A fitted model's guesses for real and hypothetical materials

ML-r2SCAN+rVV10 predicts that orthorhombic KSrBi(302) (#62) has a surface energy σ of 0.49 J/m².
ML-PBEsol gives cubic Ta₆ThSb(210) (#200) a surface energy σ of 2.05 J/m².
ML-r²SCAN predicts that orthorhombic K₃LiV₂O₇(001) (#20) has a surface energy σ of 0.39 J/m².
ML-r²SCAN predicts that the (0001) surface of SrNi3 (R-3m) has a surface energy σ of 0.75 J/m².